Machine-learning estimates, not calculations

ML-predicted DFT-HSE06 predicts that a substitutional As dopant neighboring vanadium in an interstitial position in Si (elemental silicon) has a binding energy (positive if they attract) (As_Si(+1) + vanadium_i(0) → As_Si–vanadium_i(+1)) of 0.16 eV. surrogate DFT-HSE06 predicts that Zr on Hf's site next to Zr on O's site in HfZrO4 in Pc (an ordered alloy) has a binding energy (positive if they attract) (Zr_Hf(0) + Zr_O(+6) → Zr_Hf–Zr_O(+6)) of 0.49 eV. ML-DFT-HSE06 predicts that the S–Fe complex (S_{Te}–Feᵢ) in ZnTe (zinc telluride) has a binding energy (positive if they attract) (S_Te(0) + Fe_i(0) → S_Te–Fe_i(0)) of 0.18 eV. ML-DFT-HSE06 predicts that the Ba–Br complex (Ba_{Hf}–Br_{O}) in baddeleyite-type hafnium dioxide has a binding energy (positive if they attract) (Ba_Hf(0) + Br_O(+3) → Ba_Hf–Br_O(+3)) of 1.49 eV. surrogate DFT-HSE06 gives the Ga–Cl complex (Ga_{La}–Clᵢ) in hexagonal lanthanum(III) oxide a binding energy (positive if they attract) (Ga_La(+1) + Cl_i(+1) → Ga_La–Cl_i(+2)) of 0.67 eV. ML-predicted DFT-HSE06 predicts that B on Ga's site next to C on O's site in β-Ga2O3 in C2/m has a binding energy (positive if they attract) (B_Ga(0) + C_O(0) → B_Ga–C_O(0)) of 0.41 eV. ML-predicted DFT-HSE06 gives the C–W complex (C_{Ga}–W_{Ga}) in GaN (gallium mononitride) a binding energy (positive if they attract) (C_Ga(+1) + W_Ga(0) → C_Ga–W_Ga(+1)) of 0.78 eV. surrogate DFT-HSE06 gives the S–Te complex (S_{C}–Te_{C}) in C (carbon) in Fd-3m, #227 a binding energy (positive if they attract) (Fermi level at the valence band's top) of -4.65 eV. ML-estimated DFT-HSE06 gives Mo on Ge's site next to Ta on Ge's site in α-quartz GeO2 in P3121 a binding energy (positive if they attract) (Mo_Ge(+2) + Ta_Ge(+1) → Mo_Ge–Ta_Ge(+3)) of -0.98 eV. ML-DFT-HSE06 predicts that the O–W complex (O_{N}–W_{Si}) in Si₂N₂O (disilicon dinitride oxide) in Cmc2₁, #36 has a binding energy (positive if they attract) (O_N(+1) + W_Si(+2) → O_N–W_Si(+3)) of -1.72 eV. ML-estimated DFT-HSE06 gives the Zn–O complex (Zn_{Ge}–Oᵢ) in Ge (germanium) a binding energy (positive if they attract) (Zn_Ge(-2) + O_i(0) + h⁺ → Zn_Ge–O_i(-1)) of 0.13 eV. ML-DFT-HSE06 predicts that F on O's site next to Nb on Hf's site in HfSiO4 in I41/amd has a binding energy (positive if they attract) (F_O(-1) + Nb_Hf(-1) → F_O–Nb_Hf(-2)) of 0.21 eV. ML-estimated DFT-HSE06 gives Ge on Sr's site next to Y on Sr's site in tetragonal SrTiO3 in I4/mcm a binding energy (positive if they attract) (Ge_Sr(-2) + Y_Sr(+1) → Ge_Sr–Y_Sr(-1)) of 0.02 eV. estimated DFT-HSE06 gives P on S's site next to interstitial N in 2H-MoS2 in P63/mmc a binding energy (positive if they attract) (P_S(-1) + N_i(+1) → P_S–N_i(0)) of 1.36 eV. estimated DFT-HSE06 gives the P–Ti complex (P_{Al}–Ti_{Al}) in AlN (aluminium nitride) a binding energy (positive if they attract) (P_Al(+1) + Ti_Al(0) → P_Al–Ti_Al(+1)) of 0.91 eV. ML-DFT-HSE06 predicts that interstitial Cr next to interstitial Mn in zinc-blende GaAs in F-43m has a binding energy (positive if they attract) (Fermi level at the valence band's top) of -0.24 eV. ML-estimated DFT-HSE06 gives the Zr–Zr complex (Zr_{In}–Zr_{Zn}) in InGaZnO₄ (indium gallium zinc oxide) in P2/m, #10 (an ordered alloy) a binding energy (positive if they attract) (Fermi level at the valence band's top) of -0.32 eV. ML-estimated DFT-HSE06 predicts that the Sc–Se complex (Sc_{In}–Se_{O}) in bixbyite indium sesquioxide has a binding energy (positive if they attract) (between neutral defects) of 0.03 eV. ML-DFT-HSE06 predicts that Ga on O's site next to Lu on Zr's site in monoclinic ZrO2 in P21/c has a binding energy (positive if they attract) (Ga_O(-1) + Lu_Zr(-1) → Ga_O–Lu_Zr(-2)) of -0.08 eV. surrogate DFT-HSE06 predicts that F on N's site next to F on N's site in BN in F-43m has a binding energy (positive if they attract) (F_N(0) + F_N(0) → F_N–F_N(0)) of 1.8 eV. surrogate DFT-HSE06 gives Ag on W's site next to Re on W's site in 2H-WSe2 in P63/mmc a binding energy (positive if they attract) (Ag_W(-2) + Re_W(0) → Ag_W–Re_W(-2)) of 1.05 eV. ML-estimated DFT-HSE06 gives the Ga–Si complex (Ga_{Si}–Siᵢ) in 4H-carborundum a binding energy (positive if they attract) (Ga_Si(-1) + Si_i(0) → Ga_Si–Si_i(-1)) of 0.38 eV. ML-estimated DFT-HSE06 gives the Li–Si complex (Li_{Sn}–Si_{Sn}) in rutile tin(IV) oxide a binding energy (positive if they attract) (Fermi level at the valence band's top) of 0.95 eV. ML-DFT-HSE06 gives the Se–vacancy complex (Se_{O}–V_{O}) in α-quartz silicon(IV) oxide a binding energy (positive if they attract) (between neutral defects) of 0.64 eV.